Estimates, from a fitted model

For each compound: ML-estimated enthalpy of formation from the elements [eV/at.]; ML-estimated total thermal conductivity [W/(m K)]; ML-estimated bulk modulus [GPa]; ML-estimated fusion temperature [K]; ML-estimated Young's modulus [gigapascals]
Yb₆Gd₄Mo₄O₂₃: -3.2 2.89 150 2100 179
CdI₃Br: -0.51 0.427 15.0 520 18.2
K₅Cu₃ReBr₁₅: -1.1 0.51 15.3 670 16.5
HfAl₁.₉₃Zn₁.₀₇: -0.44 62 110 1600 188
CsSe: -1.1 0.69 13.7 890 17.1
Pb₃F₅: -2.2 1.14 50.0 940 51
TaRhS4: -0.9 12.7 54 1500 78
Ag₁₂As₄S₁₃: -0.16 0.332 28.6 760 20.2
Ca₀.₄Er₀.₀₅₅F₂.₆: -1.9 1.39 15.6 410 20.7
CsIF₂: -2.0 0.69 15.2 570 19.4
Cs₉Al₃CrAs₆P: -0.64 0.73 18.5 1000 21.7
NiPt2: -0.07 74 247 1800 228
CdGe: 0.07 20.8 56 550 55
IMn₂: -0.30 2.29 32.8 1200 42.9
SrSb₂F₁₂: -2.8 1.35 23.9 650 38.0
K2Ga3AlH4N6: -0.58 3.53 67 1100 99